Estimated by a model fitted to DFT

Within ML-predicted r²SCAN+rVV10, bcc W(110) deposited on cubic LuMg(100) is found to have a work per unit area to separate the interface into two free surfaces of 3.5 J m-2.
Ce(001) on Zr-ended Zr2SnC(0001) (211 MAX structure) was studied in ML-predicted r²SCAN+rVV10 (remark: this method has passed no lab check, and failed one on pairs that react), where its reversible work per unit area to separate the interface into two free surfaces equals 2.6 J m-2.
Within ML-predicted r²SCAN+rVV10, tetragonal LaCuOS(102) deposited on tetragonal ZnF$_{2}$(100) is found to have a work per unit area to separate the interface into two free surfaces of 0.8 J m-2.
R-3m Sb(0001) on I4/mmm TiGa3(112) was studied in ML-predicted r²SCAN+rVV10, where its work per unit area to separate the interface into two free surfaces equals 0.9 J m-2.
Within ML-predicted r²SCAN+rVV10, tetragonal Cr$_{5}$B$_{3}$(112) deposited on orthorhombic Y$_{3}$TaO$_{7}$(110) (remark: this method failed a lab check: work of separation) is found to have a work per unit area to separate the interface into two free surfaces of 2.9 J m-2.
R32 Ni3Se2(10-11) on Fmmm Rb2P3(111) was studied in ML-predicted r²SCAN+rVV10 (remark: this method failed a lab check: work of separation), where its work per unit area to separate the interface into two free surfaces equals 0.6 J m-2.
C15 YNi$_{2}$(111) deposited on antiperovskite Ti$_{3}$AlN(111) was studied in ML-predicted r²SCAN+rVV10, where its work per unit area to separate the interface into two free surfaces equals 3.2 J m-2.
cubic VN(100) deposited on cubic Li$_{2}$S(110) was studied in ML-predicted r²SCAN+rVV10 (remark: this method failed a lab check: work of separation), where its work per unit area to separate the interface into two free surfaces equals 0.8 J m-2.
Within ML-predicted r²SCAN+rVV10, Cu2ZnGeS4(103)/BaCO3(001) is found to have a work per unit area to separate the interface into two free surfaces of 0.4 J m-2.
Within ML-predicted r²SCAN+rVV10, I-42d CuAlS2(101) on P-4m2 AlInAs2(112) [zincblende (110)] is found to have a work per unit area to separate the interface into two free surfaces of 0.8 J m-2.
Within ML-predicted r²SCAN+rVV10, the interface between Re(0001) and SiO$_{2}$(110) (rutile structure) (remark: this method failed a lab check: a work of adhesion's change between two substrates) is found to have a reversible work per unit area to separate the interface into two free surfaces of 1.2 J m-2.
I-42d CuBSe2(101) on F-43m ZnS(100) was studied in ML-predicted r²SCAN+rVV10, where its work per unit area to separate the interface into two free surfaces equals 1.1 J m-2.
Within ML-predicted r²SCAN+rVV10, cubic ZrMo$_{2}$(110) deposited on monoclinic Pd$_{7}$Se$_{2}$(001) is found to have a work per unit area to separate the interface into two free surfaces of 4.5 J m-2.
Within ML-predicted r²SCAN+rVV10, cubic TaN(100) deposited on tetragonal MnAl(001) is found to have a work per unit area to separate the interface into two free surfaces of 3.2 J m-2.
trigonal Ta$_{2}$C(0001) deposited on L12 HfIr$_{3}$(111) was studied in ML-predicted r²SCAN+rVV10, where its work per unit area to separate the interface into two free surfaces equals 6.1 J m-2.
Within ML-predicted r²SCAN+rVV10, tetragonal TmOI(001) deposited on tetragonal ZnSnP$_{2}$(110) is found to have a work per unit area to separate the interface into two free surfaces of 0.3 J m-2.